Machine-learning estimates, not calculations

With ML-HSE06, we obtain for a complex of substitutional Hf on the Ga site and the V_Ga defect at nearest-neighbour separation in InGaZnO4 (space group P2/m) (an ordered alloy) an energy gain upon Hf_Ga(+1) + v_Ga(-3) → Hf_Ga–v_Ga(-2) of 1.57 eV.
With ML-predicted HSE06, we obtain for P substituting for Ga directly beside a single As atom replacing O in beta-Ga2O3 a binding energy (Fermi level at the conduction band's bottom) of 1.03 eV.
Calculations on a complex of P occupying one O site and interstitial Li at nearest-neighbour separation in alpha-quartz SiO2 (space group P3221) with surrogate HSE06 yield an energy gain upon P_O(+2) + Li_i(+1) → P_O–Li_i(+3) of -1.04 eV.
With surrogate HSE06, we obtain for a nitrogen atom at an interstitial site paired with interstitial oxygen in wurtzite GaN a binding energy for N_i(+1) + O_i(+1) → N_i–O_i(+2) of 1.42 eV.
Calculations on a nearest-neighbor pair of yttrium in place of one hafnium atom and phosphorus at a hafnium site in Hf0.5Zr0.5O2 in hafnia's polar orthorhombic form, with Hf and Zr in alternate (001) planes with surrogate HSE06 yield a fixed-charge binding energy for P_Hf(-1) + Y_Hf(-1) → P_Hf–Y_Hf(-2) of 0.07 eV.
Calculations on the Li_i defect paired with Pd on the Si sublattice at nearest-neighbour distance in β-SiC with ML-HSE06 yield a binding energy (positive if they attract) (Pd_Si(0) + Li_i(+1) → Pd_Si–Li_i(+1)) of 0.38 eV.
Calculations on an aluminum atom occupying a hafnium site paired with a missing hafnium atom in monoclinic HfO2 (space group P21/c) with surrogate HSE06 yield a binding energy, neutral complex from neutral partners of 1.17 eV.
With ML-predicted HSE06, we obtain for a nearest-neighbor pair of zirconium replacing a silicon atom and a scandium atom occupying a silicon site in hafnon, HfSiO4 a binding energy associated with Sc_Si(+1) + Zr_Si(+1) → Sc_Si–Zr_Si(+2) of 0.17 eV.
With estimated HSE06, we obtain for Ca on C's site next to Ge on C's site in diamond (C) a binding energy (positive if they attract) (Ca_C(-1) + Ge_C(0) → Ca_C–Ge_C(-1)) of 0.52 eV.
With surrogate HSE06, we obtain for a single P atom replacing Si directly beside a single Li interstitial in diamond cubic Si (space group Fd-3m) a binding energy with pair and constituents neutral of -0.01 eV.
Calculations on the 1NN complex of Zr at a site normally held by Y with the C_Y substitutional defect in cubic Y2O3 (space group Ia-3) with ML-HSE06 yield a stabilization energy of the pair in C_Y(+1) + Zr_Y(+1) → C_Y–Zr_Y(+2) of 0.42 eV.
Calculations on As occupying one Al site and Li at an interstitial site side by side in θ-Al2O3 with ML-HSE06 yield an equilibrium binding energy at the valence band's top of -1.04 eV.